Estimated by a model fitted to DFT

## BaI2(101)/triclinic HfZrO4(101) [baddeleyite (-101)]
surrogate r2SCAN+rVV10 results
interface separation energy: 0.8 J/m^2

## Ccce AuSn4(110) on Fm-3m MgO(100)
surrogate r2SCAN+rVV10 results
remark: this method failed a lab check: work of separation
interface separation energy: 0.4 J/m^2

## Fm-3m MgO(100) on Fm-3m BaF2(111)
surrogate r2SCAN+rVV10 results
interface separation energy: 0.4 J/m^2

## Pm-3n Nb3Au(111) on P-3m1 La2O2S(0001)
surrogate r2SCAN+rVV10 results
remark: this method failed a lab check: work of separation
interface separation energy: 2.6 J/m^2

## Au(100)/Ni3Se2(11-20)
surrogate r2SCAN+rVV10 results
interface separation energy: 2.6 J/m^2

## Nb5Te4(100)/Pt(100)
surrogate r2SCAN+rVV10 results
interface separation energy: 2.4 J/m^2

## P-3m1 SrMg2Bi2(0001) on Immm RbO(013)
surrogate r2SCAN+rVV10 results
interface separation energy: 0.5 J/m^2

## ZrB12(110)/Fe2B(001)
surrogate r2SCAN+rVV10 results
interface separation energy: 4.7 J/m^2

## ZrGe(001)/Ti9Se2(100)
surrogate r2SCAN+rVV10 results
interface separation energy: 3.3 J/m^2

## NbSi2(0001)/Ac(111)
surrogate r2SCAN+rVV10 results
interface separation energy: 2.6 J/m^2

## Si-ended V3Si(111) with an Ir(001) overlayer
surrogate r2SCAN+rVV10 results
remark: this method has passed no lab check, and failed one on pairs that react
work of interfacial separation per unit area: 5.8 J/m^2

## Na3AgO2(110)/AgAlSe2(101)
surrogate r2SCAN+rVV10 results
interface separation energy: 2 J/m^2

## PdCoO2(01-15)/ScAl3(100)
surrogate r2SCAN+rVV10 results
interface separation energy: 3.9 J/m^2

## YGe(001)/CaP(10-10)
surrogate r2SCAN+rVV10 results
remark: this method failed a lab check: work of separation
interface separation energy: 1.3 J/m^2

## baddeleyite-type ZrO2(001) with a K(110) overlayer
surrogate r2SCAN+rVV10 results
remark: this method failed a lab check: a work of adhesion's change between two substrates
work of interfacial separation per unit area: 0.7 J/m^2

## TaSb2(10-1)/NbTe2(20-1)
surrogate r2SCAN+rVV10 results
interface separation energy: 0.5 J/m^2

## I4/mmm NbGa3(001) on Pm-3m SmRh(100)
surrogate r2SCAN+rVV10 results
interface separation energy: 3.8 J/m^2

## Ta3Al2C(100)/Bi2O2Se(112)
surrogate r2SCAN+rVV10 results
remark: this method failed a lab check: work of separation
interface separation energy: 2.8 J/m^2

## Ta(100)/LaBO3(101)
surrogate r2SCAN+rVV10 results
remark: this method failed a lab check: work of separation
interface separation energy: 1.4 J/m^2

## ScPtSb(110)/ZnSe2(110)
surrogate r2SCAN+rVV10 results
interface separation energy: 1.6 J/m^2

## Pm-3m LaB6(111) on P63/mmc Tl(0001)
surrogate r2SCAN+rVV10 results
interface separation energy: 0.9 J/m^2

## Ca3WO6(10-1)/InGaAs2(100) [zincblende (110)]
surrogate r2SCAN+rVV10 results
interface separation energy: 1.2 J/m^2

## LaNi2(111)/InF3(01-12)
surrogate r2SCAN+rVV10 results
remark: this method failed a lab check: work of separation
interface separation energy: 2.9 J/m^2

## TiAl3(001)/NdOBr(001)
surrogate r2SCAN+rVV10 results
remark: this method failed a lab check: work of separation
interface separation energy: 0.4 J/m^2

## Pm-3m CoAl(100) on P4132 Ta3Al2C(110)
surrogate r2SCAN+rVV10 results
interface separation energy: 5.4 J/m^2

## Ta2Se(001)/AgInS2(110)
surrogate r2SCAN+rVV10 results
remark: this method failed a lab check: work of separation
interface separation energy: 0.4 J/m^2

## CaZnF4(112)/t-ZrO2(101)
surrogate r2SCAN+rVV10 results
interface separation energy: 1.8 J/m^2

## P63/mmc Ti3SiC2(0001) on Pm-3m TiTc(110)
surrogate r2SCAN+rVV10 results
interface separation energy: 4.9 J/m^2

## Fe(110)/Sc2O2S(0001)
surrogate r2SCAN+rVV10 results
remark: this method failed a lab check: work of separation
interface separation energy: 1.5 J/m^2

## tetragonal YSi2(001)/CrB(010)
surrogate r2SCAN+rVV10 results
interface separation energy: 5.2 J/m^2

## TaB2(10-12)/YbIn(111)
surrogate r2SCAN+rVV10 results
interface separation energy: 2.8 J/m^2

## PtCoO2(0001)/NiSb(10-10)
surrogate r2SCAN+rVV10 results
interface separation energy: 3.8 J/m^2